{"compound": "a-Ge0.6Si0.4O2/GaAs heterojunction", "method": "ML-r²SCAN with hybrid band edges", "remark": "a learned potential made the glass; this method failed a lab check", "electron barrier height [eV]": 1.86}
{"compound": "amorphous Y0.9Nb0.1O1.6 on 4H-SiC", "method": "ML-r²SCAN with hybrid band edges", "remark": "a learned potential made the glass; this method failed a lab check", "electron barrier height [eV]": -0.11}
{"compound": "a-Si0.6Ge0.4O2/3C-SiC heterojunction", "method": "ML-r²SCAN with hybrid band edges", "remark": "a learned potential made the glass; this method failed a lab check", "electron barrier height [eV]": 2.44}
{"compound": "a-SrO/3C-SiC heterojunction", "method": "ML-r²SCAN with hybrid band edges", "remark": "a learned potential made the glass; this method failed a lab check", "electron barrier height [eV]": 1.71}
{"compound": "amorphous Si0.6Ti0.4O2 on GaAs", "method": "ML-r²SCAN with hybrid band edges", "remark": "a learned potential made the glass; this method failed a lab check", "electron barrier height [eV]": 1.66}
{"compound": "amorphous Ta0.8Ba0.2O2.2 on InAs", "method": "ML-r²SCAN with hybrid band edges", "remark": "a learned potential made the glass; this method failed a lab check", "electron barrier height [eV]": 2.87}
{"compound": "a-DyO1.09N0.27/4H-SiC heterojunction", "method": "ML-r²SCAN with hybrid band edges", "remark": "a learned potential made the glass; this method failed a lab check; 4f levels left out", "electron barrier height [eV]": -0.30}
{"compound": "a-Ta0.7Al0.3O1.34N0.57/4H-SiC heterojunction", "method": "ML-r²SCAN with hybrid band edges", "remark": "a learned potential made the glass; this method failed a lab check", "electron barrier height [eV]": -0.20}
{"compound": "amorphous SnO on monolayer MoSe2", "method": "ML-r²SCAN with hybrid band edges", "remark": "a learned potential made the glass; this method failed a lab check", "electron barrier height [eV]": 1.06}
{"compound": "amorphous Ta0.9La0.1O2.4 on 3C-SiC", "method": "ML-r²SCAN with hybrid band edges", "remark": "a learned potential made the glass; this method failed a lab check", "electron barrier height [eV]": 1.48}
{"compound": "a-Fe0.9Sr0.1O1.45/GaN heterojunction", "method": "ML-r²SCAN with hybrid band edges", "remark": "a learned potential made the glass; this method failed a lab check", "electron barrier height [eV]": 1.08}
{"compound": "amorphous Si0.9La0.1O1.95 on GaN", "method": "ML-r²SCAN with hybrid band edges", "remark": "a learned potential made the glass; this method failed a lab check", "electron barrier height [eV]": 3.86}
{"compound": "a-Mg0.8Ga0.2O1.1/SiGe3 heterojunction", "method": "ML-r²SCAN with hybrid band edges", "remark": "a learned potential made the glass; this method failed a lab check", "electron barrier height [eV]": 1.55}
{"compound": "a-Ga0.9Hf0.1O1.13N0.28/InGaSb2 heterojunction", "method": "ML-r²SCAN with hybrid band edges", "remark": "a learned potential made the glass; this method failed a lab check", "electron barrier height [eV]": 0.97}
{"compound": "a-Si0.7Al0.3O1.13N0.48/GaN heterojunction", "method": "ML-r²SCAN with hybrid band edges", "remark": "a learned potential made the glass; this method failed a lab check", "electron barrier height [eV]": 3.22}
{"compound": "a-TmO1.71Zn0.19/4H-SiC heterojunction", "method": "ML-r²SCAN with hybrid band edges", "remark": "a learned potential made the glass; this method failed a lab check; 4f levels left out", "electron barrier height [eV]": -0.20}